Every entry in this file is a machine-learned estimate of what the listed functional would return, not a calculated or measured result. Some random noise has been added.

For the interfacial segregation energy for the a-Dy2O3/SiGe (100) heterointerface hosting an extra B atom between lattice sites (remark: an idealized interface; a learned potential made the glass), the estimated DFT (r2SCAN) value is -2.6 eV.
Estimated DFT (r2SCAN) predicts the energy of segregation (dopant at the optimal interface site minus dopant in the semiconductor) for Hf5Ge3 (Mn5Si3 type) on Si (110) with Zr at an interstitial site at the interface (remark: an idealized interface) to be -3.11 eV.
The short answer is that the estimated DFT (r2SCAN) segregation energy (negative when the best interface site is more stable than a site inside the semiconductor) for Zr at an interstitial site in the interfacial region of ScRh/SiGe (110) (remark: an idealized interface) is -1.7 eV.
Estimated DFT (r2SCAN) puts the interfacial segregation energy for an interstitial N atom at the NbIr/SiGe (100) interface (remark: an idealized interface) at -2.3 eV.
Q: What is the estimated DFT (r2SCAN) bulk-to-interface segregation energy for an interface between Zr2Ag and Si (100) containing one Ti atom in an interstitial position (remark: an idealized interface)? A: -2.2 eV.
For the segregation energy (final minus initial energy as the dopant leaves the semiconductor interior for the best interface site) of the Er/Si (100) interface with a single W interstitial (remark: an idealized interface), estimated DFT (r2SCAN) yields -2.4 eV.
With exchange and correlation described by estimated DFT (r2SCAN), the interfacial segregation energy for the V3Si/Ge (110) interface with In substituting for Ge (remark: an idealized interface) is -0.8 eV.
Method: estimated DFT (r2SCAN); property: segregation energy (final minus initial energy as the dopant leaves the semiconductor interior for the best interface site); structure: one F atom in an interstitial position in the interfacial region of TaNi2/Si (111) (remark: an idealized interface); value: about -1.5 eV.
Evaluating the segregation energy (best interface site versus semiconductor bulk, negative values favour pile-up) for the MoN/Si (100) interface with the Mo interstitial (remark: an idealized interface) with estimated DFT (r2SCAN) gives -1.1 eV.
The entry for a single Fe interstitial at an interface site in the a-Al2Si2O7/Ge (100) stack (remark: an idealized interface; a learned potential made the glass) records the estimated DFT (r2SCAN) dopant segregation energy (positive if the dopant prefers the semiconductor interior to every interface site) as -1.20 eV.
For Be on a host lattice site sitting between the ZrZn film and the Ge (110) surface (remark: an idealized interface), the segregation energy (energy change on moving the dopant from inside the semiconductor to its most stable interface site) expected from estimated DFT (r2SCAN) is about -1.6 eV.
Within the estimated DFT (r2SCAN) approximation, the dopant segregation energy for the Al_Ge substitutional defect at the junction of CaSi and Ge (110) (remark: an idealized interface) takes the value 0.4 eV.
Here the segregation energy (minimum dopant energy over interface sites minus its energy within the semiconductor) for one Au atom in an interstitial position in the interfacial region of Tm (hcp)/SiGe (100) (remark: an idealized interface) is given by estimated DFT (r2SCAN) as -3.34 eV.
The estimated DFT (r2SCAN) number for the bulk-to-interface segregation energy of one Co atom in an interstitial position sitting between the HfOs film and the Si (110) surface (remark: an idealized interface) is -2.4 eV.
Note on a single Cr interstitial at the boundary between Si (110) and a film of V (remark: an idealized interface): best-site segregation energy (interface minus semiconductor interior) with estimated DFT (r2SCAN) is -2.6 eV.
